Predictions of a model fitted to DFT

formula  space group  functional  effective mass of electrons [m₀]
C17H19ClO  P-1  ML-r2SCAN meta-GGA  7.0
Al5AgSe8  C2  ML-r2SCAN meta-GGA  0.256
CuLi4F6  P4/mnc  ML-r2SCAN meta-GGA  18.6
AgC8ClF13  C2/c  ML-r2SCAN+rVV10  6.2
Ag8TeS3Cl24  P1  ML-r2SCAN+rVV10  4.6
Ba2P2S6  R-3  ML-r2SCAN+rVV10  0.91
potassium hydrosulfide (KSH)  P3m1  ML-r2SCAN meta-GGA  0.44
AlGeAs  P3m1  ML-r2SCAN meta-GGA  0.30
Lu2Ti2O7  Fd-3m  ML-r2SCAN meta-GGA  1.23
TaSbO5  Cmmm  ML-r2SCAN meta-GGA  0.52
Sr8TeSe7  F-43m  ML-HSE06 with spin-orbit coupling where it matters, over all directions  0.38
elpasolite-type N2H8NaGaF6  -  ML-r2SCAN meta-GGA  0.54
manganese fluorosilicate (MnSiF6)  R-3  ML-r2SCAN+U  0.59
In2ZnSiP4  I-42m  ML-r2SCAN+rVV10  0.32
N20H20S4Sn  I-4  ML-r2SCAN+rVV10  1.33
V2YCs3O8  P21/m  ML-r2SCAN meta-GGA  3.4